Predictions of a model fitted to DFT for real and hypothetical materials.

ML-r2SCAN run on Pd2Pt6Zn (space group C2/m) finished: real part ε1 of the complex permittivity for 633 nm light = -20
ML-r2SCAN run on Ba3 Pd3 Pt1 (space group C2/m, monoclinic) finished: real part ε1 of the complex permittivity for 633 nm light = 4
ML-r2SCAN+rVV10 run on In1 Si2 Sn6 Te3 (space group C2/m, monoclinic) finished: real part ε1 of the complex permittivity for 633 nm light = -4
ML-r2SCAN run on Au2 Cu5 Nb1 Pt2 Rh1 (space group I4/mmm, tetragonal) finished: real part ε1 of the complex permittivity for 633 nm light = -5
ML-r2SCAN run on La4Mg14Ni4Sn (space group P-6m2) finished: real part ε1 of the complex permittivity for 633 nm light = -8
ML-r2SCAN run on Al1 Pt1 Sr1 (space group P4/nmm, tetragonal) finished: real part ε1 of the complex permittivity for 633 nm light = -7
ML-r2SCAN run on As2 Ca1 Mn1 (space group P4/nmm, tetragonal) finished: real part ε1 of the complex permittivity for 633 nm light = 4
ML-r2SCAN run on Mo3 Sc3 Tl10 (space group Pm, monoclinic) finished: real part ε1 of the complex permittivity for 633 nm light = -2
ML-r2SCAN+rVV10 run on Al1 Ba1 Zn1 (space group Cmcm, orthorhombic) finished: real part ε1 of the complex permittivity for 633 nm light = -1
ML-r2SCAN run on Cu4ScSe4 (space group I-42m) finished: real part ε1 of the complex permittivity for 633 nm light = 8
ML-r2SCAN run on Hg3 In1 Mg1 Pt2 (space group P4/mmm, tetragonal) finished: real part ε1 of the complex permittivity for 633 nm light = -9
ML-r2SCAN+rVV10 run on Sb1 Se4 Sn2 (space group Cc, monoclinic) finished: real part ε1 of the complex permittivity for 633 nm light = 15